Estimates, from a fitted model

Columns: ML-estimated atomic volume [Å³]; ML-estimated heat of formation [eV per atom]; ML-estimated thermal conductivity [W/(m K)]
BeNd3O5 = 13.33, -3.57, 2.50
GdSbS = 24.2, -1.63, 10.1
Rb<sub>2</sub>AgAuCl<sub>6</sub> = 28.6, -1.21, 0.70
Na<sub>3</sub>LaV<sub>2</sub>O<sub>8</sub> = 14.20, -2.69, 2.01
Ba<sub>2</sub>LaK<sub>5</sub>S<sub>6</sub> = 30.8, -1.83, 1.05
Tm(HfTe)<sub>3</sub> = 25.3, -0.97, 3.46
BaLa2PbO5 = 17.94, -2.95, 1.33
MgSn2H12O6F6 = 10.42, -1.59, 1.12
CdS<sub>0.06</sub>Se<sub>0.94</sub> = 27.8, -0.73, 4.41
BaFeBO3F2 = 12.63, -2.89, 3.86
Nd<sub>3</sub>OsO<sub>7</sub> = 13.78, -2.98, 2.10
Ho<sub>21</sub>Ag<sub>6</sub>Se<sub>34</sub>Cl = 25.4, -1.79, 1.16
LiSn<sub>2</sub>N<sub>3</sub> = 12.83, -0.25, 19.9
LiBa<sub>3</sub>O<sub>4</sub> = 18.36, -2.67, 1.44
YbCsO2 = 18.15, -2.93, 2.46
Er<sub>3</sub>B<sub>5</sub>O<sub>12</sub> = 9.73, -3.29, 7.4
Na<sub>3</sub>TlF<sub>6</sub> = 13.86, -2.57, 2.08
Ba2Ga5B5 = 16.49, -0.32, 20.3
Tb<sub>3</sub>YGa<sub>6</sub>SnPt = 20.5, -0.82, 12.3
Mn<sub>3</sub>ZnRhO<sub>6</sub> = 11.09, -1.78, 4.31
KMg<sub>6</sub>P<sub>3.64</sub>V<sub>3.36</sub>O<sub>24</sub> = 11.94, -2.75, 2.91
Cu<sub>3</sub>C<sub>3</sub>H<sub>16</sub>Se<sub>4</sub>O<sub>14</sub>N<sub>2</sub> = 10.20, -0.76, 1.26
Cu<sub>8</sub>Sn<sub>5</sub>C<sub>4</sub>O<sub>16</sub>N<sub>8</sub> = 14.36, -0.72, 2.90
Cs<sub>3</sub>PS<sub>4</sub> = 33.9, -1.27, 0.71